# Neural-network predictions for real and hypothetical materials

Li2CdSnS4 [Pmn21]; ML-HSE06; clamped-ion dielectric permittivity ε(∞) 4.45
BaYAgSe3 [Cmcm], interstitial Cu atom (Cu_i), at the allowed chemical potentials that minimize its formation energy; ML-r2SCAN+rVV10 with HSE06 band edges (remark: further charges may be stable); formation energy with the Fermi level at midgap 1.16 eV
TlLa2NpO8 [P2/m], La–Tl exchange defect, charge: 0; ML-r2SCAN; defect formation energy E_form of a closely spaced antisite pair 0.66 eV
amorphous Se46La40Ti14 oxide; ML-r2SCAN (remark: a learned potential made the glass); energy of formation per atom -2.53 eV atom⁻¹
CsScGeS3 [P21/m]; ML-r2SCAN+rVV10; hole effective mass m_h* 1.06 mₑ
TlOF [R-3m]; ML-HSE06; predicted band gap 1.15 eV
ErSi on diamond(111); ML-r2SCAN with HSE06 band edges (remark: this method failed a lab check; 4f levels left out); E_c − E_F at the interface 4.12 eV
Ca21AlZn15Cu9Ag4 [P-4m2]; ML-PBEsol + SOC; ρ(300 K) 36.0 μΩ cm
amorphous BaO-TeO2 (25 mol% TeO2, balance BaO); ML-r2SCAN (remark: a learned potential made the glass); static dielectric constant 15.0
Ca3In2As4 [C2/c], In on As's site; ML-HSE06 (remark: further charges may be stable); (0/-) CTL above the VBM 0.41 eV
KSbO3/LaGaO3 on a (001) LaYO3 substrate; an ML model of a dielectric-dependent hybrid + SOC (remark: this method failed a lab check); valence band offset ΔE_v (positive if lower in LaGaO3) -0.08 eV
Ba5Os19P12 [P-62m]; ML-r2SCAN; plasma frequency 1.89 eV